Approximate values: calculated results with some random noise added.

Approximate HSE predicts the pair binding energy (neutral defects, energy released on pairing) for N on Se's site next to Ta on W's site in 2H-WSe2 (P63/mmc) to be about 0.6 eV.
For the pair binding energy (neutral defects, energy released on pairing) of Mg on Al's site next to Si on Al's site in α-Al2O3 (R-3c), approximate HSE yields 7.7 eV.
The approximate HSE number for the pair binding energy (neutral defects, energy released on pairing) of a vacancy on the oxygen sublattice complexed with oxygen-site fluorine in cubic Sc2O3 (Ia-3) is 0.6 eV.
The approximate HSE pair binding energy (neutral defects, energy released on pairing) for B on Al's site next to Y on Al's site in wurtzite AlN (P63mc) is 0.36 eV.
Question: For zirconium-site strontium complexed with zirconium-site lanthanum in monoclinic ZrO2 (P21/c) (remark: the host may rearrange around La_Zr–Sr_Zr(0); the host may rearrange around Sr_Zr(0)), what is the pair binding energy (neutral defects, energy released on pairing) in approximate HSE? Answer: 0.6 eV.
In this work, the pair binding energy (neutral defects, energy released on pairing) for nitrogen-site phosphorus complexed with gallium-site carbon in wurtzite GaN (P63mc) (remark: C_Ga–P_N(+1) can rearrange into a lower defect; C_Ga–P_N can rearrange into a lower defect) at the approximate HSE level is about 1.5 eV.
We report the approximate HSE pair binding energy (neutral defects, energy released on pairing) for S on O's site next to interstitial Ga in β-Ga2O3 (C2/m) as 0.21 eV.
We consider In on Hf's site next to La on Hf's site in monoclinic HfO2 (P21/c) (remark: the host may rearrange around In_Hf–La_Hf(0)), for which the approximate HSE pair binding energy (neutral defects, energy released on pairing) is about 0.88 eV.
The approximate HSE prediction for the pair binding energy (neutral defects, energy released on pairing) of nitrogen-site sulfur complexed with gallium-site cadmium in wurtzite GaN is 3.32 eV.
Q: What is the approximate HSE pair binding energy (neutral defects, energy released on pairing) for arsenic-site carbon complexed with gallium-site boron in zinc-blende GaAs (F-43m)? A: -0.4 eV.
For gallium-site tin complexed with oxygen-site carbon in monoclinic Ga2O3, we find the approximate HSE pair binding energy (neutral defects, energy released on pairing) to be 1.4 eV.
For a hydrogen interstitial complexed with substitutional selenium in diamond cubic Si, the pair binding energy (neutral defects, energy released on pairing) expected from approximate HSE is 1.82 eV.
For oxygen-site fluorine complexed with hafnium-site aluminum in o-HfO2 (Pca21), we find the approximate HSE pair binding energy (neutral defects, energy released on pairing) to be about 5.22 eV.
Approximate HSE puts the pair binding energy (neutral defects, energy released on pairing) for Sb on Si's site next to interstitial H in zinc-blende SiGe (F-43m, an ordered alloy) (remark: Sb_Si–H_i(0) can rearrange into a lower defect; Sb_Si–H_i can rearrange into a lower defect) at 1.34 eV.
Entry for a vacancy of Ga next to interstitial H in beta-Ga2O3 (C2/m) (remark: v_Ga–H_i can rearrange into a lower defect; v_Ga can rearrange into a lower defect): approximate HSE pair binding energy (neutral defects, energy released on pairing) = 4.3 eV.
[approximate HSE] The pair binding energy (neutral defects, energy released on pairing) for Ga on Cd's site next to P on Te's site in zinc-blende CdTe (F-43m) is 2.5 eV.
The predicted pair binding energy (neutral defects, energy released on pairing) for Ta on W's site next to interstitial H in 2H-WS2 (P63/mmc), using approximate HSE, is about 2.0 eV.
The approximate HSE result for the pair binding energy (neutral defects, energy released on pairing) of a vacancy on the tellurium sublattice complexed with a vacancy on the tellurium sublattice in zinc-blende ZnTe (remark: v_Te–v_Te can rearrange into a lower defect; v_Te can rearrange into a lower defect) is 0.48 eV.
